ML estimates for materials that may not exist (not simulated directly)

Be2KNaP2 in P-3m1 / ML-DFT-r2SCAN / mean electron effective mass: 0.8 electron masses